Q: What does ML-r2SCAN meta-GGA give for Zn₃Na₄S₅ (P3̄)?
A: The bulk modulus is 43.5 GPa.